Estimates, from a fitted model

Columns: ML-estimated lattice parameter a [ångströms]; ML-estimated hardness [GPa]; ML-estimated volume per atom V₀ [Å³/atom]; ML-estimated formation enthalpy [eV atom⁻¹]; ML-estimated thermal conductivity λ [W/(m K)]
CdPbF6 (R-3) is 5.402, 1.5, 15.6, -2.2, 2.6
Ho$_{2}$Cr (R$\bar{3}$m, no. 166) is 6.44, 1.6, 25, 0.01, 2.2
Ce$_{2}$CF$_{2}$ (P$\bar{3}$m1, no. 164) is 3.990, 6.7, 17.4, -2.7, 3.0
Rh$_{0.9733}$Au$_{0.0267}$ (Im$\bar{3}$m, no. 229) is 4.268, 1.1, 13.9, 0.03, 130
Sc$_{2}$Cu (I4/mmm, no. 139) is 5.813, 2.5, 19.8, -0.23, 14
TmFeSi (P4/nmm, no. 129) is 4.037, 7.5, 17.1, -0.64, 7.2
Rb$_{2}$GeCl$_{6}$ (Fm$\bar{3}$m, no. 225) is 10.27, 0.9, 27, -1.7, 0.9
Ta$_{0.08}$Mo$_{0.92}$B$_{2}$ (P6/mmm, no. 191) is 2.991, 18, 8.5, -0.40, 58
Tl$_{4}$HgSe$_{6}$ (P4/mnc, no. 128) is 8.87, 0.70, 28, -0.27, 0.38
SrMnPF (P4/nmm) is 4.083, 3.5, 18.6, -2.2, 4.6
Ta$_{1.1}$Mn$_{1.9}$ (P6$_{3}$/mmc, no. 194) is 4.985, 9, 13.5, -0.15, 9
Ga$_{0.147}$Ge$_{0.833}$Zr$_{0.005}$Te (R3m, no. 160) is 5.903, 1.3, 28, -0.24, 1.1
EuSiH3 (Pm-3m) is 4.569, 3.6, 13.0, -0.51, 4.2
Dy$_{3}$Cd$_{0.495}$Zn$_{0.005}$SiS$_{7}$ (P6$_{3}$, no. 173) is 9.98, 4.7, 21, -1.8, 0.9
Be2TeS (R3m) is 5.247, 5.3, 18.1, -0.8, 24
CaRh4C (P6/mmm) is 5.541, 5.2, 14.5, -0.26, 18
Zr2GaCo3 (P-4m2) is 5.235, 10, 14.7, -0.50, 14
Ce$_{0.9}$B$_{0.1}$O$_{1.915}$ (Fm$\bar{3}$m, no. 225) is 6.160, 9, 13.2, -3.7, 7.8
RbGaCl$_{3}$ (P6$_{3}$cm, no. 185) is 10.05, 0.9, 30, -1.7, 0.9
CeTlBi (F$\bar{4}$3m, no. 216) is 5.602, 1.5, 31, -0.67, 3.2
EuCdSb$_{2}$ (P4/nmm, no. 129) is 4.559, 1.7, 29, -0.71, 5.3
CaMgCr$_{2}$O$_{8}$ (P$\bar{3}$m1, no. 164) is 6.37, 5.5, 13.5, -2.3, 4.2
Co$_{0.95}$Ru$_{0.05}$FeMnGe (F$\bar{4}$3m, no. 216) is 5.804, 7.2, 11.8, -0.23, 5.5
Cs$_{3}$(NH$_{3}$)$_{4}$Cl$_{3}$ (I$\bar{4}$3d, no. 220) is 7.26, 0.8, 15.4, -0.77, 1.0
Be$_{4}$Al$_{2}$ZnS$_{8}$ (F$\bar{4}$3m, no. 216) is 8.29, 5.0, 16.3, -1.2, 6.0
GaAlBaS$_{4}$ (R$\bar{3}$m, no. 166) is 7.63, 2.7, 25, -1.6, 1.6
Ru$_{0.99}$Ti$_{0.01}$S$_{1.92}$ (Pa$\bar{3}$, no. 205) is 5.687, 18, 14.6, -0.71, 19
ZrZnPt$_{2}$ (Fm$\bar{3}$m, no. 225) is 6.53, 4.1, 16.3, -0.9, 15
Mn$_{1.59}$Ir$_{2}$S$_{0.41}$ (I4/mmm, no. 139) is 3.876, 6.0, 13.9, -0.36, 23
MnCoS3O8 (P63mc) is 9.02, 3.4, 13.5, -1.5, 2.3
Ca3.3Gd0.7Bi3 (I-43d) is 10.03, 1.9, 32, -1.0, 1.3
LuGe$_{2}$Ni$_{10}$ (P4/nmm, no. 129) is 6.219, 5.5, 12.2, -0.37, 13